Q: What does ML-DFT-r2SCAN give for a dilute Cu impurity in fcc gold?
A: The solution energy E_sol (elemental solute reference) is 0.02 eV.

Q: What does ML-DFT-r2SCAN give for amorphous Ta70Cu9Zr3N18 (remark: a learned potential made the glass)?
A: The density is 14.67 g/cm^3.

Q: What does ML-DFT-r2SCAN give for the (100) cubic AlPd2Mo surface (Fm-3m, No. 225)?
A: The vacuum work function is 4.54 eV.

Q: What does ML-r2SCAN with HSE06 band edges give for N_O in rhombohedral RbTmO2 (R-3m, No. 166) (remark: further charges may be stable; 4f levels left out)?
A: The (0/+1) CTL above the VBM is 1.37 eV.

Task: estimate the ML-DFT-r2SCAN result for a dilute Pt impurity in cubic tungsten (Pm-3n, No. 223).
Answer: solution energy E_sol (elemental solute reference) -0.06 eV

Q: What does ML-r2SCAN+rVV10, quasi-harmonic to first order give for tetragonal ordered Cd0.5Zn0.5Se0.5S0.5 (P4_32_12, No. 96)?
A: The direction-averaged linear expansion coefficient α_L(300 K) computed with the r2SCAN functional is 5.4 10⁻⁶/K.

Q: What does ML-DD-RSH-CAM give for Li on Mg's site in Mg6TiO8 (Fm-3m) (remark: further charges may be stable)?
A: The (-1/0) CTL above the VBM is 2.02 eV.

Task: estimate the ML-r2SCAN+rVV10 result for a neutral S vacancy in Ba3ScUS6 (R-3c) (S-rich).
Answer: defect formation energy 5.01 eV